To the reader: each result here is what a machine-learned model estimates the named functional would give, not a calculation or measurement. Some random noise has been added.

System: a single Ru interstitial sitting between the Rh2Sn (relaxed from COD 1522864) film and the Si(111) surface (remark: an idealized interface); functional: ML-estimated r²SCAN; bulk-to-interface transfer energy (dopant energy at the best interface site minus that in the semiconductor): -2.7 eV.
Result for the Pt_i defect at the interface that Ge(111) forms with Ag (remark: an idealized interface), ML-estimated r²SCAN level, segregation energy per atom (most stable interface position minus a position inside the semiconductor): -1.04 eV.
[ML-estimated r²SCAN] The solute segregation energy (energy with the dopant at its preferred interface site less that with it in the semiconductor) for As on a host lattice site at the interface that Ge(001) forms with a-Lu2O3 (remark: an idealized interface; a learned potential made the glass) is about -0.2 eV.
Result for one C atom in an interstitial position placed at the Gd5Si3-on-Ge(111) interface (remark: an idealized interface), ML-estimated r²SCAN level, segregation energy (final minus initial energy as the dopant leaves the semiconductor interior for the best interface site): -3.7 eV.
Going by ML-estimated r²SCAN, the interfacial segregation energy (energy at the preferred interface site, taking the semiconductor interior as zero) for an interface between YGe and Ge(001) containing the Zr_i defect (remark: an idealized interface) should be -0.75 eV.
For Zn substituting for Si at an interface site in the Ta5Si3/Si(111) stack (remark: an idealized interface), the ML-estimated r²SCAN minimum segregation energy (interface minus semiconductor interior, at the most favourable site) is -2.2 eV.
The ML-estimated r²SCAN value of the segregation energy per atom (most stable interface position minus a position inside the semiconductor) for Bi on a host lattice site sitting between the ScIr2 film and the SiGe(110) surface (remark: an idealized interface) is about -1.4 eV.
Modelling B at an interstitial site at the interface of Ge(110) with an overlayer of YIn (remark: an idealized interface) with ML-estimated r²SCAN, one finds that the segregation energy (final minus initial energy as the dopant leaves the semiconductor interior for the best interface site) is about -2.67 eV.
At the ML-estimated r²SCAN level, the dopant segregation energy (positive if the dopant prefers the semiconductor interior to every interface site) for one Bi atom in place of a host Si atom placed at the Pt7Cu-on-Si(110) interface (remark: an idealized interface) is -0.6 eV.
What does ML-estimated r²SCAN give for the bulk-to-interface segregation energy of an extra Nb atom between lattice sites at the junction of ErSi and Si(110) (remark: an idealized interface)? about -1.3 eV.
For interstitial C at the interface between Pt2Si and SiGe(001) (remark: an idealized interface), ML-estimated r²SCAN gives the interfacial segregation energy as -0.31 eV.
With the ML-estimated r²SCAN functional, the best-site segregation energy for the YZn/Si(110) interface with In substituting for Si (remark: an idealized interface) works out to about -1.3 eV.
Evaluating the segregation energy (minimum dopant energy over interface sites minus its energy within the semiconductor) for In on a host lattice site at the buried interface of Sc5Sn3 (relaxed from COD 8104090)-covered Si(001) (remark: an idealized interface) with ML-estimated r²SCAN gives -1.37 eV.
